# Learned estimates of DFT results for real and hypothetical materials (not calculations)

Within ML-HSE06, Cs2Zn3AcF12 (R-3m) is found to have a predicted electronic band gap of 0.00 eV.
Within ML-HSE06, C12H8Cl5NO (P-1) is found to have a predicted electronic band gap of 4.15 eV.
Within ML-HSE06, PdTiO4 (Pnma) is found to have a predicted electronic band gap of 2.24 eV.
Within ML-HSE06, Rb4Cu2HgO4 (Pmna) is found to have a predicted electronic band gap of 2.93 eV.
Ca6Al5Ga9Sb8As10 (P1) was studied in ML-G0W0 with spin-orbit coupling, where its predicted electronic band gap equals 1.12 eV.
BiGa3Se4 (C2) was studied in ML-HSE06, where its predicted electronic band gap equals 1.52 eV.
Within ML-GW (G0W0 from r²SCAN), Sb8PdTa6WO32 (P1) is found to have a predicted electronic band gap of 2.58 eV.
Within ML-HSE06, C12H7MnSe6O2 (P21) is found to have a predicted electronic band gap of 0.87 eV.
BiSn4S7 (Cm) was studied in ML-HSE06, where its predicted electronic band gap equals 0.00 eV.
Within ML-HSE06, K2Co(SO4)F3 (P1) is found to have a predicted electronic band gap of 3.00 eV.
Within ML-HSE06, LiPbPO4 (Pna21) is found to have a predicted electronic band gap of 5.12 eV.
GaB26As27 (C2) was studied in ML-HSE06, where its predicted electronic band gap equals 1.73 eV.
Within ML-HSE06, Ca2ZnN2 (C2/m) is found to have a predicted electronic band gap of 1.48 eV.
Within ML-HSE06, Y3AlBMoN7 (R-3m) is found to have a predicted electronic band gap of 1.21 eV.
Within ML-HSE06, C6H8AuB3 (C2/m) is found to have a predicted electronic band gap of 3.43 eV.
Within ML-HSE06, ZnPtF2 (R-3m) is found to have a predicted electronic band gap of 0.00 eV.
Within ML-HSE06, Sr2Fe4AsP3 (Amm2) is found to have a predicted electronic band gap of 0.14 eV.
MoCd8P15 (Cm) was studied in ML-HSE06, where its predicted electronic band gap equals 0.56 eV.
Zn6CO8 (C2) was studied in ML-HSE06, where its predicted electronic band gap equals 3.05 eV.
CaPt2SnSb (P4/nmm) was studied in ML-HSE06, where its predicted electronic band gap equals 0.00 eV.
Within ML-HSE06, ordered HgTe0.5S0.5 (Pmc21) is found to have a predicted electronic band gap of 0.06 eV.
Within ML-HSE06, RaTi2Bi2O8 (P21/m) is found to have a predicted electronic band gap of 4.24 eV.
KBr2F (P4/mmm) was studied in ML-HSE06, where its predicted electronic band gap equals 2.50 eV.
Rb3Te19Mo6Pt6 (P63/m) was studied in ML-HSE06, where its predicted electronic band gap equals 0.15 eV.
Within ML-HSE06, Zn3CoFe8O16 (R3m) is found to have a predicted electronic band gap of 2.35 eV.
Sr4NiRh12Au7 (P-31m) was studied in ML-HSE06, where its predicted electronic band gap equals 0.00 eV.
Rb3KZn2Sn2 (Pm) was studied in ML-HSE06, where its predicted electronic band gap equals 0.73 eV.
Within ML-HSE06, RbLiNiTeO5 (Pmmn) is found to have a predicted electronic band gap of 3.87 eV.
antimony telluride (Fd-3m) was studied in ML-HSE06+D3, where its predicted electronic band gap equals 0.39 eV.
Rb5LuBr8 (C2/m) was studied in ML-HSE06, where its predicted electronic band gap equals 5.45 eV.
Cs2Na6Te21Br7Cl32 (P-1) was studied in ML-HSE06, where its predicted electronic band gap equals 0.51 eV.
NiAl2HfO6 (R3) was studied in ML-HSE06, where its predicted electronic band gap equals 5.44 eV.